Neural-network predictions for materials that may not exist

Sc3CoAg in Pnma, #62 / ML-DFT (r2SCAN) / mass per unit volume 5.18 g/cm^3
Rb9Tl3Cl4F8 in Pm-3m, at 300 K / ML-DFT (r2SCAN) / phonon thermal conductivity for a grain size of 100 nm 0.56 W/mK
HfTiBiPo in P-6m2, #187 / ML-DFT (r2SCAN) / Debye temp. 210 K
Ca3AgGa2 in P4/mmm / ML-DFT (r2SCAN) / optical reflectivity R at 633 nm 69.8 %